- a-Hf0.72Zr0.19K0.09O1.29N0.38: ML-r²SCAN (remark: a learned potential made the glass) static dielectric constant 21.2
- a-HfO2-SiO2-MgO-BaO (26 mol% SiO2, 19 mol% MgO and 15 mol% BaO, balance HfO2): ML-r²SCAN (remark: a learned potential made the glass) static dielectric constant 12.1
- a-P69C31 (2.778 g/cc): ML-r²SCAN (remark: a learned potential made the glass) static dielectric constant 17.6
- a-B2O3-SiO2-Sc2O3 (42.8 mol% B2O3 and 2.2 mol% Sc2O3, balance SiO2): ML-r²SCAN (remark: a learned potential made the glass) static dielectric constant 3.74
- amorphous In89Zn7Al4 oxide: ML-r²SCAN (remark: a learned potential made the glass) static dielectric constant 15.7
- a-SnO2-Al2O3-SiO2 (24.9 mol% SiO2 and 13 mol% Al2O3, balance SnO2): ML-r²SCAN (remark: a learned potential made the glass) static dielectric constant 10.7
- amorphous Si51La49 oxide: ML-r²SCAN (remark: a learned potential made the glass) static dielectric constant 13.8
- a-Ta2O5-HfO2-ZrO2 (42.9 mol% Ta2O5 and 7.1 mol% ZrO2, balance HfO2): ML-r²SCAN (remark: a learned potential made the glass) static dielectric constant 18.6
- a-Se34Si33S33: ML-r²SCAN (remark: a learned potential made the glass) static dielectric constant 5.38
- a-Co41Te39S20: ML-r²SCAN (remark: a learned potential made the glass) static dielectric constant 20.4
- amorphous In2O3/Ga2O3-doped HfO2 (4.9 mol% In2O3 and 4.4 mol% Ga2O3): ML-r²SCAN (remark: a learned potential made the glass) static dielectric constant 18.3
- a-Ge0.49Si0.28Y0.23O0.81N0.72: ML-r²SCAN (remark: a learned potential made the glass) static dielectric constant 12.0
- amorphous W59Se41 oxide: ML-r²SCAN (remark: a learned potential made the glass) static dielectric constant 12.3
- amorphous Ge55Ga18Se27: ML-r²SCAN (remark: a learned potential made the glass) static dielectric constant 19.2
- a-ZnO-Ta2O5-SnO2-Ga2O3 (31.8 mol% SnO2, 18.5 mol% Ta2O5 and 8.9 mol% Ga2O3, balance ZnO): ML-r²SCAN (remark: a learned potential made the glass) static dielectric constant 15.4
- a-Hf0.57Si0.43O2: ML-r²SCAN (remark: a learned potential made the glass) static dielectric constant 10.5
- amorphous Ge27Se60Te13: ML-r²SCAN (remark: a learned potential made the glass) static dielectric constant 9.5
- a-In2O3-ZnO-SiO2 (24.2 mol% ZnO and 14.5 mol% SiO2, balance In2O3): ML-r²SCAN (remark: a learned potential made the glass) static dielectric constant 14.8
- amorphous Al80Hf20 oxide: ML-r²SCAN (remark: a learned potential made the glass) static dielectric constant 10.7
- a-HfO2-Y2O3-SiO2 (21.1 mol% SiO2 and 11.1 mol% Y2O3, balance HfO2): ML-r²SCAN (remark: a learned potential made the glass) static dielectric constant 15.6
- amorphous Si46B54 at 1.778 g/cm³: ML-r²SCAN (remark: a learned potential made the glass) static dielectric constant 15.2
- a-Zr61P24Te15: ML-r²SCAN (remark: a learned potential made the glass) static dielectric constant 19.3
- a-GaO0.93N0.38: ML-r²SCAN (remark: a learned potential made the glass) static dielectric constant 12.1
- a-Zr0.68Si0.32ON0.67: ML-r²SCAN (remark: a learned potential made the glass) static dielectric constant 20.4